To the reader: each result here is what a machine-learned model estimates the named functional would give, not a calculation or measurement. Some random noise has been added.

Within the ML-predicted r²SCAN approximation, the interfacial dopant segregation energy for an interstitial palladium atom located at the SiGe (001)/a-Ti₀.₈B₀.₂O₁.₆₃N₀.₁₈ boundary (remark: an idealized interface; a learned potential made the glass) takes the value -0.7 eV.
Applied to an interface between ErSi (CrB type) and Ge (001) containing a single lithium interstitial (remark: an idealized interface), ML-predicted r²SCAN gives the best-site segregation energy (interface minus semiconductor interior) as -0.3 eV.
For the Se_Si substitutional defect at the boundary between Si (111) and a film of YGa (remark: an idealized interface), we find the ML-predicted r²SCAN segregation energy (dopant energy at the best interface site minus that inside the semiconductor) to be about -4.4 eV.
[ML-predicted r²SCAN] The segregation energy per dopant atom for the Hf_i defect at the interface that Si (001) forms with Cr₃Si (A15) (remark: an idealized interface) is -3.4 eV.
With ML-predicted r²SCAN, the segregation energy (minimum dopant energy over interface sites minus its energy within the semiconductor) for one sulfur atom in an interstitial position at the junction of ZrOs and Si (001) (remark: an idealized interface) is -1.9 eV.
Here the minimum segregation energy (interface minus semiconductor interior, at the most favourable site) for one sulfur atom in an interstitial position at the boundary between Si (001) and a film of BaSi₆ (relaxed from COD 8103027) (remark: an idealized interface) is given by ML-predicted r²SCAN as -5.6 eV.
Property: segregation energy (energy change on moving the dopant from inside the semiconductor to its most stable interface site); system: interstitial tantalum at the interface of TiIr on Si (001) (remark: an idealized interface); ML-predicted r²SCAN value: -2.19 eV.
In this work, the dopant segregation energy (positive if the dopant prefers the semiconductor interior to every interface site) for interstitial tungsten at the NiSi₂/Ge (111) interface (remark: an idealized interface) at the ML-predicted r²SCAN level is -4.2 eV.
For reference, the ML-predicted r²SCAN interfacial segregation energy (energy at the preferred interface site, taking the semiconductor interior as zero) for the tin-on-Si substitution at the buried interface of V₃Sn-covered Si (110) (remark: an idealized interface) is -0.20 eV.
We consider hydrogen at an interstitial site at the boundary between Ge (110) and a film of LaSi (FeB type) (remark: an idealized interface), for which the ML-predicted r²SCAN segregation energy (best interface site versus semiconductor bulk, negative values favour pile-up) is -1.6 eV.
ML-predicted r²SCAN | interstitial hydrogen at the boundary between SiGe (001) and a film of Yb₃Si₅ (remark: an idealized interface) | interfacial dopant segregation energy | -1.19 eV
If ML-predicted r²SCAN is used for aluminum occupying one Si site in the interfacial region of TaB/Si (110) (remark: an idealized interface), the resulting segregation energy per dopant atom is -1.61 eV.
